Surrogate-model predictions

ML-r2SCAN+rVV10 run on P-421c Pd4S(100) on C2/m HgCdO2(100) (remark: this method failed a lab check: work of separation) finished: work of separation = 1.46 J/m²
ML-r2SCAN+rVV10 run on gallium selenide (0001) (P6₃/mmc)/rubidium oxide (111) finished: work of separation = 0.3 J/m²
ML-r2SCAN+rVV10 run on Fm-3m HoS(100) on Pm-3m Ca3SnO(110) (remark: this method failed a lab check: work of separation) finished: work of separation = 0.77 J/m²
ML-r2SCAN+rVV10 run on Co₂MnSi (110)/Nb₆C₅ (021) finished: work of separation = 3.15 J/m²
ML-r2SCAN+rVV10 run on RbDyO₂ (10-14)/silver pertechnetate (001) finished: work of separation = 0.81 J/m²
ML-r2SCAN+rVV10 run on Pd(111) on K-ended KMgF3(001) (cubic perovskite structure) (remark: this method failed a lab check: a work of adhesion's change between two substrates) finished: work of separation = 0.38 J/m²
ML-r2SCAN+rVV10 run on Li(110) on ZrO2(101) (tetragonal zirconia structure) (remark: this method failed a lab check: a work of adhesion's change between two substrates) finished: work of separation = 1.33 J/m²
ML-r2SCAN+rVV10 run on Pm-3m NbIr3(111) on F-43m ZnS(110) (remark: this method failed a lab check: work of separation) finished: work of separation = 1.82 J/m²
ML-r2SCAN+rVV10 run on LaPd₃ (100)/gold(I) bromide (001) (remark: this method failed a lab check: work of separation) finished: work of separation = 1.2 J/m²
ML-r2SCAN+rVV10 run on AgMg (110)/rhenium trioxide (110) (remark: this method has passed no lab check, and failed one on pairs that react) finished: work of separation = 1.57 J/m²
ML-r2SCAN+rVV10 run on P63/mmc Ru(0001) on I4/mcm TiSb2(101) finished: work of separation = 3.3 J/m²
ML-r2SCAN+rVV10 run on platinum (100)/orthorhombic cesium lead bromide (010) (remark: this method failed a lab check: work of separation) finished: work of separation = 1.15 J/m²
ML-r2SCAN+rVV10 run on cobalt disilicide (111)/thulium oxyiodide (001) (remark: this method failed a lab check: work of separation) finished: work of separation = 0.25 J/m²
ML-r2SCAN+rVV10 run on holmium (0001)/magnesium silicide (110) (remark: this method failed a lab check: work of separation) finished: work of separation = 2.06 J/m²
ML-r2SCAN+rVV10 run on TaRu (101)/SiC₂N₄ (110) (remark: this method failed a lab check: work of separation) finished: work of separation = 1.16 J/m²
ML-r2SCAN+rVV10 run on BaNb₇O₉ (001)/platinum (100) finished: work of separation = 2.26 J/m²